ML-r2SCAN+rVV10 with HSE06 band edges predicts that RbHoO2(0001) [R-3m]/Si(100) [Fd-3m], lattice match 2 (remark: 4f levels left out) has a valence offset (film less substrate) of -0.4 eV.